ML-r2SCAN+rVV10 gives hexagonal Mg (0001) grown on hexagonal Dy (0001) (remark: this method failed a lab check) an ideal work of separation of 1.86 J m-2.
ML-r2SCAN+rVV10 gives rhombohedral B6P (10-11) grown on tetragonal CuInSe2 (101), coincidence cell 2 (remark: this method failed a lab check) an ideal work of separation of 1.86 J m-2.
ML-r2SCAN+rVV10 predicts that γ-AgI (110) grown on monoclinic Sb2AsS2 (20-1) (remark: this method failed a lab check) has an ideal work of separation of 0.27 J m-2.
ML-r2SCAN+rVV10 gives tetragonal ThOSe (001) grown on cubic CdTe (100), coincidence cell 2 (remark: this method failed a lab check) an ideal work of separation of 0.35 J m-2.